Compound; Method; Remark; Formation energy [eV atom⁻¹]
amorphous germanium-arsenic-tellurium-selenium (36 at.% Ge, 37 at.% As, 19 at.% Te and 8 at.% Se); ML-r2SCAN+rVV10; a learned potential made the glass; 0.07
cobalt-scandium-boron metallic glass (60 at.% Co, 3 at.% Sc and 37 at.% B); ML-DFT-r2SCAN; a learned potential made the glass; -0.07
amorphous Ge18Si8As4In70; ML-r2SCAN+rVV10; a learned potential made the glass; 0.09
amorphous silicon-phosphorus-hydrogen (11 at.% Si, 86 at.% P and 3 at.% H, density 2.803 g/cm³); ML-r2SCAN+rVV10; a learned potential made the glass; 0.22
amorphous lanthanum-nitrogen (64 at.% La and 36 at.% N, density 2.550 g/cm³); ML-r2SCAN+rVV10; a learned potential made the glass; -0.91
amorphous iron-silicon-boron (57 at.% Fe, 18 at.% Si and 25 at.% B); ML-DFT-r2SCAN; a learned potential made the glass; -0.05
amorphous silicon-tellurium-selenium (47 at.% Si, 42 at.% Te and 11 at.% Se); ML-r2SCAN+rVV10; a learned potential made the glass; 0.00
a-Ba17.8Si16.5Al8Hf2.2O32.2N23.3; ML-r2SCAN+rVV10; a learned potential made the glass; -2.36
amorphous Ca51Co28Y21 oxide; ML-r2SCAN+rVV10; a learned potential made the glass; -2.90
amorphous aluminum-tin-sulfur (12 at.% Al, 9 at.% Sn and 79 at.% S); ML-r2SCAN+rVV10; a learned potential made the glass; -0.35
a-HZO (Hf:Zr = 80:20); ML-r2SCAN+rVV10; a learned potential made the glass; -3.72
a-Zr20La11.5Hf6.9O42.5N19.1; ML-r2SCAN+rVV10; a learned potential made the glass; -3.05